Surrogate-model predictions

Formula	Functional	Remark	Work of separation [J/m²]
LaPd$_{3}$ (111) (Pm$\bar{3}$m) on top of SrTl (110) (Pm$\bar{3}$m)	estimated r²SCAN+rVV10	-	1.71
SrF$_{2}$ (110) (Fm$\bar{3}$m) on top of CsPbCl$_{3}$ (100) (Pm$\bar{3}$m)	estimated r²SCAN+rVV10	-	0.55
CuInSe$_{2}$ (101) (I$\bar{4}$2d) on top of InGaO$_{3}$ (0001) (P6$_{3}$/mmc)	estimated r²SCAN+rVV10	-	0.95
Mo$_{2}$C (101) (Pbcn) on top of Rb$_{2}$TeCl$_{6}$ (111) (Fm$\bar{3}$m)	estimated r²SCAN+rVV10	this method failed a lab check: work of separation	1.68
ZrIr$_{3}$ (110) (Pm$\bar{3}$m) on top of HfTe$_{2}$ (0001) (P$\bar{3}$m1)	estimated r²SCAN+rVV10	-	1.8
Ti$_{4}$O$_{5}$ (100) (I4/m) on top of Nb$_{3}$B$_{2}$ (111) (P4/mbm)	estimated r²SCAN+rVV10	-	3.19
NiAl (110) on a SiO$_{2}$ (111) (α-cristobalite type) substrate	estimated r²SCAN+rVV10	this method failed a lab check: a work of adhesion's change between two substrates	0.8
SiO$_{2}$ (001) (P4$_{1}$2$_{1}$2) on top of Ge$_{3}$N$_{4}$ (10$\bar{1}$0) (P31c)	estimated r²SCAN+rVV10	-	1.86
CuPd (110) on a X2 oxyorthosilicate-type Y$_{2}$SiO$_{5}$ (001) substrate	estimated r²SCAN+rVV10	this method failed a lab check: a work of adhesion's change between two substrates	1.06
P-4m2 InGaP2(100) [zincblende (110)] on I4mm Pb2ZrTiO6(110) [perovskite (100)]	estimated r²SCAN+rVV10	-	0.79
Fm-3m InTe(100) on Fm-3m Rb2PtCl6(100)	estimated r²SCAN+rVV10	this method failed a lab check: work of separation	0.19
NbAs$_{2}$ (001) (C2/m) on top of Ar (100) (Fm$\bar{3}$m)	estimated r²SCAN+rVV10	this method failed a lab check: work of separation	0.18
I41md TaAs(101) on P63/mmc Ta3AlC2(0001)	estimated r²SCAN+rVV10	-	4.04
P-3m1 HfTe2(0001) on Pnnm Bi2O2S(021)	estimated r²SCAN+rVV10	this method failed a lab check: work of separation	0.31
HoTl (111) (Pm$\bar{3}$m) on top of Ta$_{3}$B$_{2}$ (111) (P4/mbm)	estimated r²SCAN+rVV10	-	3.35
MoS$_{2}$ (0001) (P6$_{3}$/mmc) on top of Xe (111) (Fm$\bar{3}$m)	estimated r²SCAN+rVV10	-	0.16
Ba$_{2}$Nb$_{5}$O$_{9}$ (001) (P4/mmm) on top of YGa$_{2}$ (10$\bar{1}$1) (P6/mmm)	estimated r²SCAN+rVV10	-	1.48
TiC (100) (Fm$\bar{3}$m) on top of AuSn$_{4}$ (110) (Ccce)	estimated r²SCAN+rVV10	-	1.45
NbB$_{2}$ (0001) (P6/mmm) on top of Cr$_{5}$B$_{3}$ (101) (I4/mcm)	estimated r²SCAN+rVV10	-	5.76
PtSb (10$\bar{1}$0) (P6$_{3}$/mmc) on top of TlI (001) (Cmcm)	estimated r²SCAN+rVV10	this method failed a lab check: work of separation	0.37
Ag (110) (Fm$\bar{3}$m) on top of InGaSb$_{2}$ (112) (P$\bar{4}$m2) [zincblende (110)]	estimated r²SCAN+rVV10	this method failed a lab check: work of separation	1.14
K (110) on a tugarinovite-type WO$_{2}$ (100) substrate	estimated r²SCAN+rVV10	this method has passed no lab check, and failed one on pairs that react	0.83
CuAl (10$\bar{1}$) (C2/m) on top of KLaTe$_{2}$ (0001) (R$\bar{3}$m)	estimated r²SCAN+rVV10	this method failed a lab check: work of separation	0.41
P4/nmm LaOCl(001) on R-3m NaErS2(10-14)	estimated r²SCAN+rVV10	-	0.63
As (0001) (R$\bar{3}$m) on top of Al$_{2}$TiO$_{5}$ (011) (Cmcm)	estimated r²SCAN+rVV10	this method failed a lab check: work of separation	0.33
VIr$_{3}$ (110) (Pm$\bar{3}$m) on top of SrPd$_{2}$ (110) (Fd$\bar{3}$m)	estimated r²SCAN+rVV10	-	3.96
P42/mnm IrO2(100) on Pm-3m Ca3SnO(110)	estimated r²SCAN+rVV10	this method failed a lab check: work of separation	2.49
Cmcm TiSi2(001) on P42/n Ag4SiO4(111)	estimated r²SCAN+rVV10	this method failed a lab check: work of separation	2.26
I-42d MgGeAs2(110) on R-3m KYS2(0001)	estimated r²SCAN+rVV10	-	0.23
BaAg$_{5}$ (0001) (P6/mmm) on top of PdGa (100) (P2$_{1}$3)	estimated r²SCAN+rVV10	-	1.97
MoO$_{2}$ (100) (P4$_{2}$/mnm) on top of SnSe (100) (Pnma)	estimated r²SCAN+rVV10	this method failed a lab check: work of separation	0.42
MoP$_{2}$ (010) (Cmc2$_{1}$) on top of GaN (100) (F$\bar{4}$3m)	estimated r²SCAN+rVV10	this method failed a lab check: work of separation	2.66